Surrogate-model predictions

Compound, Case, Method, Remark, Result
monoclinic ZrO2, O-site Se next to Zr-site Ga (Se_O–Ga_Zr), ML-predicted hybrid DFT (HSE06), shallow levels aren't counted, E(1+/1-) - E_VBM 2 eV
rock-salt MgO, Mg-site Ca next to Mg-site Ba (Ca_Mg–Ba_Mg), ML-hybrid DFT (HSE06), shallow levels aren't counted, E(2+/1+) - E_VBM 0.16 eV